Machine-learning estimates, not calculations

compound  method  remark  ideal work of separation (W_sep) [J m-2]
tetragonal NbP(001) on a scheelite-type CaZnF4(001) substrate  ML-predicted r2SCAN+rVV10  this method failed a lab check: work of separation  1.75
I4/mcm TlInSe2(100) on Immm Sr2PdO3(001)  ML-predicted r2SCAN+rVV10  -  0.37
cubic Nb3Al2C(100) on a cubic LaTe(100) substrate  ML-predicted r2SCAN+rVV10  -  1.7
orthorhombic LaYO3(001) on a cubic InP(110) substrate  ML-predicted r2SCAN+rVV10  -  1.22
body-centered cubic W(110) on a cubic Li2Te(110) substrate  ML-predicted r2SCAN+rVV10  this method failed a lab check: work of separation  1.39
D019 Ti3Al(0001) on a cubic ScAl3(100) substrate  ML-predicted r2SCAN+rVV10  -  3.5
monoclinic Sr2Ru3O10(10-1) on a cubic LaCd(100) substrate  ML-predicted r2SCAN+rVV10  -  6.39
rhombohedral Bi(0001) on a tetragonal NbAs(101) substrate  ML-predicted r2SCAN+rVV10  -  0.93